Machine-learning estimates, not calculations

According to ML-r2SCAN+rVV10, Fe3Al2Si4(010) on a Pd2B(101) substrate has an interface separation energy of 3 J/m^2.
According to ML-r2SCAN+rVV10, Cs2O(0001) on a Ta2O5(111) substrate has an interface separation energy of 0.6 J/m^2.